Values estimated by a neural network for real and hypothetical materials (not first-principles results):

(101) Ag2CdGeTe4 surface (I-4, No. 82) by ML-r²SCAN => surface energy 0.28 J/m2
CGa2Si6Yb (I-42m, No. 121) by ML-r²SCAN => plasma frequency 2.01 eV
O6TeY2 (P2/c, No. 13) by ML-r²SCAN => mean lattice thermal conductivity with one isotope of each element at 300 K by the Boltzmann equation in r2SCAN 5.7 W/(m K)
Co2IrSc5 (I4/mcm, No. 140) by ML-r²SCAN => predicted band gap 0.00 eV
(211) FeGa12Ho4 surface (Im-3m, No. 229) by ML-RPBE => adsorption energy of CO by RPBE -1.15 eV
NiAl (110)–ML GeS interface by ML-r²SCAN+rVV10 with HSE06 band edges (remark: this method failed a lab check) => electron barrier 1.15 eV
N5Ta4 (I4/m, No. 87) by ML-LDA => shear modulus 197 GPa
B2Co5FeTa2 (P4/mbm, No. 127) by ML-r²SCAN => predicted band gap 0.00 eV
Ni3Cu2N (Cmmm), (010) surface by ML-RPBE => adsorption energy of H by RPBE -0.37 eV
O5Sn3V (Pmmn, No. 59), Be interstitial by ML-r²SCAN+rVV10 with HSE06 band edges (remark: further charges may be stable) => transition level above valence band (+1/0) 1.43 eV
La3MgZn2 (Fd-3m, No. 227) by ML-r²SCAN => shear modulus 20.0 GPa
hexagonal MoS2 (0001)/cubic SrN2O6 (111), coincidence cell 2 by ML-r²SCAN+rVV10 with HSE06 band edges => valence offset (film less substrate) 4.22 eV